# Learned estimates of DFT results for real and hypothetical materials (not calculations)

CaGe₄O₉ (P4/n) by ML-HSE06 => ε_inf 3.2